Rough figures, taken from calculations and perturbed at random

approximate HSE06 predicts that interstitial B in the -1 charge state in GaAs (zinc-blende) has a kinetic barrier to long-range diffusion (in all three dimensions) of 0.91 eV.
approximate HSE06 gives vacancy-mediated S diffusion in La2O3 (space group P-3m1) (hexagonal, on O's site, paired with a vacancy of O, charge 0) (remark: At the highest saddle the closed shell isn't the lowest electronic state; In r2SCAN a state with 2 unpaired electrons is lower at the lowest form or the saddle, and no path was calculated in it) a diffusion barrier (within the (0 0 1) plane) of 2.75 eV.
approximate HSE06 gives Mn_i in the 0 charge state in zinc-blende BAs (unpaired electrons: 3) a rate-limiting migration barrier (in all three dimensions) of 1.26 eV.
approximate r2SCAN predicts that W_int, q = +6 in Ga2O3 (space group C2/m) (β-phase) (remark: r2SCAN's barrier changed by +0.30 eV from the smaller supercell to the larger, so it may not be converged in the cell's size; The r2SCAN search in 90 sites also met a path whose top is at only about 1.7 eV) has an energy barrier for diffusion (excluding formation) (along [0 1 0]) of 2.64 eV.
approximate HSE06 predicts that Ti(Zn) diffusing via V(Zn) with charge 0 in ZnTe (space group F-43m) (zinc-blende) has a migration barrier (in all three dimensions) of 1.17 eV.
approximate r2SCAN gives the interstitial Sb atom in charge state +5 in MgO (space group Fm-3m) (rock-salt) (remark: 1 of the search's elastic bands or relaxations gave no result, which could hide a lower path; In r2SCAN another form that isn't compact lies up to 0.5 eV below the one that the barrier counts from) a hopping barrier for long-range diffusion (in all three dimensions) of 3.78 eV.
approximate r2SCAN predicts that Si_int carrying total charge +2 in zinc-blende GaP has a hopping barrier for long-range diffusion (in all three dimensions) of 0.91 eV.
approximate r2SCAN gives Nb migration by the vacancy mechanism in HfO2 (space group P21/c) (monoclinic, on Hf's site, paired with a vacancy of Hf, charge -3) a long-range migration barrier (along [0 0 1]) of 3.54 eV.
approximate HSE06 predicts that migration of interstitial chlorine in CdTe (space group F-43m) (zinc-blende, charge +1) has a kinetic barrier to long-range diffusion (in all three dimensions) of 0.53 eV.
approximate r2SCAN predicts that H(i), q = +1 in rutile TiO2 (remark: The test that the top is a first-order saddle didn't settle) has a migration barrier (along [0 0 1]) of 0.42 eV.
approximate r2SCAN predicts that the -1 state of H_int in BN (hexagonal) has a migration barrier (within the (0 0 1) plane) of 0.89 eV.
approximate r2SCAN predicts that N hopping via vacancies in SiC (space group P63mc) (4H, on C's site, paired with a vacancy of C, charge +2, unpaired electrons: 1) has an energy barrier for diffusion (excluding formation) (within the (0 0 1) plane) of 4.99 eV.
approximate r2SCAN predicts that vacancy-assisted Ga on Ni sites (with V_Ni) in NiSi2 (space group Fm-3m) (fluorite-type) (remark: In r2SCAN the search met a form with two or more host atoms on other elements' sites, 3.3 eV under the path's top; The r2SCAN search in 96 sites also met a path whose top is at only about 3.0 eV) has a hopping barrier for long-range diffusion (in all three dimensions) of 3.55 eV.
approximate r2SCAN predicts that interstitial P with charge -1 in SiO2 (α-quartz) has a rate-limiting migration barrier (along [0 0 1]) of 1.06 eV.
approximate r2SCAN predicts that Ni-site Mg with an adjacent Ni vacancy in Ni (fcc) has a hopping barrier for long-range diffusion (in all three dimensions) of 0.53 eV.
approximate r2SCAN gives Sn_i in charge state +2 in AlAs (space group F-43m) (zinc-blende) an activation energy for migration (in all three dimensions) of 0.56 eV.
approximate r2SCAN gives Ge_i with charge +2 in ZnO (wurtzite) (remark: In r2SCAN a form with the displaced host atom further from the guest, or the host further rearranged, lies up to 0.3 eV below the lowest compact form) a long-range migration barrier (within the (0 0 1) plane) of 0.53 eV.
approximate HSE06 gives Br in interstitial configuration in charge state +1 in wurtzite BeO a migration barrier (within the (0 0 1) plane) of 2.45 eV.
approximate HSE06 gives the La_Sc–V_Sc complex with charge -3 in Sc2O3 (space group Ia-3) (bixbyite) a rate-limiting migration barrier (in all three dimensions) of 2.66 eV.
approximate r2SCAN predicts that the Cr_Mo-V_Mo pair in Mo (bcc) has a migration barrier (in all three dimensions) of 1.6 eV.
approximate r2SCAN predicts that titanium migration by the interstitial mechanism in HfZrO4 (space group Pc) (ordered ferroelectric, charge +4) (remark: The lowest form's or the saddle's largest moves, in the smaller cell and then in HSE06, add up to over 0.8 Å, so HSE06's value is less sure) has a hopping barrier for long-range diffusion (along [1 0 0]) of 2.38 eV.
approximate HSE06 gives Ge_i, q = +2 in ZnSe (zinc-blende) a hopping barrier for long-range diffusion (in all three dimensions) of 0.99 eV.
approximate r2SCAN gives Si_Al–V_Al pair in the -2 charge state in Al2O3 (corundum) a long-range migration barrier (within the (0 0 1) plane) of 2.36 eV.
approximate r2SCAN predicts that mobile interstitial Ag, q = +1 in SrTiO3 (space group I4/mcm) (tetragonal) has a rate-limiting migration barrier (in all three dimensions) of 1.03 eV.
approximate r2SCAN gives the +2 state of Zn interstitial in fluorite CaF2 a diffusion barrier (in all three dimensions) of 1.79 eV.
approximate r2SCAN gives diffusing Ru interstitials in charge state +2 in In2O3 (bixbyite) (remark: At the highest saddle the closed shell isn't the lowest electronic state; If the spin changes on the way, to 2 unpaired electrons, the barrier in r2SCAN could be as low as 2.16 eV) a migration barrier (in all three dimensions) of 2.58 eV.
approximate r2SCAN predicts that Cu in interstitial configuration in the +2 charge state in Y3Al5O12 (garnet, unpaired electrons: 1) has a diffusion barrier (along [1 -1 -1]) of 0.64 eV.
approximate HSE06 gives Cl_O bound to a nearest-neighbour O vacancy carrying total charge +1 in rhombohedral LaAlO3 (remark: The final single points moved r2SCAN's barrier by +0.20 eV, so it depends on the k-points, or on which electronic state a run finds) a diffusion barrier (at least along [1 1 0]) of 3.29 eV.
approximate r2SCAN predicts that In_Sn + V_Sn complex with charge -5 in SnO2 (space group P42/mnm) (rutile) (remark: r2SCAN's barrier changed by -0.46 eV from the smaller supercell to the larger, so it may not be converged in the cell's size; The guest and the vacancy have formal charges of one sign, so they may repel, and be kept together only by the definition) has a migration enthalpy (in all three dimensions) of 1.52 eV.
approximate r2SCAN predicts that N interstitial in Cu (fcc) has a migration barrier (in all three dimensions) of 1.34 eV.
approximate HSE06 gives interstitially diffusing S, q = +2 in YF3 (space group Pnma) (orthorhombic) a diffusion barrier (along [0 1 0]) of 0.89 eV.
approximate r2SCAN predicts that Hf_Y + V_Y complex in charge state -2 in YOF (space group R-3m) (rhombohedral) has an activation energy for migration (within the (0 0 1) plane) of 2.5 eV.